The numbers that follow are not calculations or measurements: all are machine-learned estimates of what the specified method would give. Some random noise has been added.

At the ML-predicted hybrid DFT (HSE06) level, the binding energy (drop in energy from two distant neutral defects to one neutral pair) for an adsorbed Zr atom and the V_W defect on neighbouring sites in single-layer WS<sub>2</sub> is 7.37 eV.
For the relaxed work of separation of polar orthorhombic hafnia-structured HfO<sub>2</sub>(100) covered first with an amount of B equivalent to 1/4 ML and then with In(101) (remark: not checked against measurements), ML-predicted DFT (r2SCAN) yields about 0.5 J/m2.
ML-predicted hybrid DFT (HSE06) predicts the binding energy for neutral defects (energy released on pairing) for Te on a lattice site next to interstitial Nb (Te_Ge–Nbᵢ) in Ge to be about 1.0 eV.
For reference, the ML-predicted DFT (r2SCAN) relaxed separation energy per unit area for an overlayer of Cu(111) on Y<sub>2</sub>O<sub>3</sub>(110) with C at a dose of 6.3e14 cm^-2 at the buried interface (remark: not checked against measurements) is 0.9 J/m2.
Method: ML-predicted r2SCAN+rVV10; property: relaxed separation work; structure: the Sr(111)/Ta-terminated Ta<sub>2</sub>N(10-11) interface with 11.3 atoms/nm² of Si (remark: this method has passed no lab check, and failed one on pairs that react); value: 2.4 J/m2.
In the ML-predicted hybrid DFT (HSE06) description of the B_Ge–Au_i complex in diamond-cubic germanium (Fd-3m, cubic), the association energy for neutral pair from neutral constituents (isolated defects minus complex) is 0.4 eV.
The ML-predicted DFT (r2SCAN) data give the work of separation (relaxed separated slabs minus the joined interface, per unit area, with the impurity on its preferred side) for Al(111) on Hf-terminated HfB<sub>2</sub>(0001) with a sheet density of 1.0e15 Cl atoms per cm² trapped beneath the film (remark: not checked against measurements) as 0.1 J/m2.
In the ML-predicted r2SCAN+rVV10 description of the W(110)-on-Ta<sub>2</sub>B(101) interface carrying 10.3 atoms/nm² of H (remark: this method has passed no lab check, and failed one on pairs that react), the interfacial work of separation (both surfaces relaxed, impurity retained by the one that binds it more strongly) is about 3.8 J/m2.
The segregation energy per atom (most stable interface position minus a position inside the semiconductor) that ML-predicted DFT (r2SCAN) assigns to interstitial Mn at the plane of contact between Pd<sub>5</sub>B<sub>2</sub> and Si(111) (remark: an idealized interface) is -1.18 eV.
The ML-predicted hybrid DFT (HSE06) prediction for the binding energy of the added interstitial of a vacancy with two P on neighbouring lattice sites in diamond cubic Si (Fd-3m) with a single Fe interstitial attached (remark: all defects neutral) is 3.2 eV.
The work of adhesion (energy per area to part the interface into relaxed surfaces, leaving the impurity where the energy is lower) that ML-predicted r2SCAN+rVV10 assigns to the interface between Pt(111) and InTaO<sub>4</sub>(-111) containing an amount of C equivalent to 0.45 ML (remark: this method failed a lab check: a work of adhesion's change between two substrates) is 1.17 J/m2.
Here the relaxed work of separation for the Au(111)/WB(112) interface after the addition of 1.1e15 atoms/cm² of H (remark: not checked against measurements) is given by ML-predicted DFT (r2SCAN) as about 0.9 J/m2.
The relaxed separation work that ML-predicted r2SCAN+rVV10 assigns to Sn(100) bonded to LaOBr(001) with an amount of H equivalent to 0.67 ML in between (remark: this method failed a lab check: a work of adhesion's change between two substrates) is 0.5 J/m2.
We report the ML-predicted DFT (r2SCAN) segregation energy per atom (most stable interface position minus a position inside the semiconductor) for the Ga_Ge substitutional defect at the interface that Ge(110) forms with NiSi<sub>2</sub> (remark: an idealized interface) as -0.20 eV.
The value we adopt for the ML-predicted hybrid DFT (HSE06) binding energy (positive if they attract) (between neutral defects) of the (Ni_Si–Ru_Si) defect complex in Si is about 0.36 eV.
Evaluating the complex binding energy (neutral pair from neutral constituents, energy cost of separating the pair) for the B_i–Sb_Si pair in zinc-blende SiGe (ordered alloy) with ML-predicted hybrid DFT (HSE06) gives about 0.48 eV.
Going by ML-predicted DFT (r2SCAN), the interface segregation energy (lowest-energy interface site minus semiconductor bulk site) for Co at an interstitial site at an interface site in the Gd/Si(100) stack (remark: an idealized interface) should be -2.8 eV.
